Surrogate-model predictions

Formula, Theory, Remark, Result
Sc2Si2O7(110) on top of Si(100), ML-estimated r2SCAN+rVV10, -, interface separation energy 0.69 J m-2
Al-terminated LiAlO2(101) (γ-LiAlO2 structure) covered by Cu3Au(111), ML-estimated r2SCAN+rVV10, this method failed a lab check: a work of adhesion's change between two substrates, work of interfacial separation per unit area 1.15 J m-2
tetragonal BaTiO3(100) on top of PbCl2(100), ML-estimated r2SCAN+rVV10, -, interface separation energy 0.43 J m-2
Cd(10-10) on top of ThTe(110), ML-estimated r2SCAN+rVV10, -, interface separation energy 1.31 J m-2
PtIn2(111) on top of TeO2(110), ML-estimated r2SCAN+rVV10, this method failed a lab check: work of separation, interface separation energy 0.62 J m-2
Nb5B6(010) on top of SiC2N4(110), ML-estimated r2SCAN+rVV10, this method failed a lab check: work of separation, interface separation energy 2.07 J m-2
Zr9S2(001) on top of Nb5Si3(100), ML-estimated r2SCAN+rVV10, -, interface separation energy 3.95 J m-2
CoGe(001) on top of AlInAs2(001) [zincblende (100)], ML-estimated r2SCAN+rVV10, this method failed a lab check: work of separation, interface separation energy 2.01 J m-2